Crystal & Symmetry & Case & Functional & Result \\
\hline
Zr$_4$AuAl$_{11}$(111) surface & I4/mmm & - & ML-RPBE & ΔE_H (RPBE) -0.40 eV \\
Sr2Cu9Ga & Cmmm & (110) surface & an ML model of the study of adsorption in HSE06+D4 (starting from r²SCAN's structures) & ΔE$_{ads}$(H$_2$O) at the HSE06-D4 level -0.86 eV \\
MoFe4Sb4 & I4/m & (121) surface & ML-RPBE & ΔE_O (RPBE) 0.40 eV \\
HfFeSi$_3$(101) surface & Pnma & - & ML-DFT-r2SCAN & E$_{ads}$(H) from r2SCAN -0.68 eV \\
ZrTaZn$_4$(100) surface & F$\bar{4}$3m & - & ML-RPBE & ΔE_H (RPBE) -0.68 eV \\
NbFe$_2$(0001) surface & P6$_3$/mmc & - & ML-RPBE & ΔE_H (RPBE) -0.67 eV \\
Ti3IrSe6 & R-3 & (10-11) surface & ML-DFT-r2SCAN & E$_{ads}$(F) from r2SCAN -1.27 eV \\
YNi(010) surface & Cmcm & - & ML-BEEF-vdW, on RPBE's structures & adsorption energy ΔE_O calculated with the BEEF-vdW functional -2.13 eV \\